# A fitted model's guesses for possibly hypothetical materials

With ML-r2SCAN, we obtain for glassy Si₀.₉Ta₀.₀₇Sc₀.₀₃O₁.₃₅N₀.₄₅ (remark: a learned potential made the glass) a ΔEf of -2.37 eV atom⁻¹.
Calculations on amorphous Si70Sc30 oxynitride with 19% N with ML-r2SCAN (remark: a learned potential made the glass) yield a ΔEf of -2.72 eV atom⁻¹.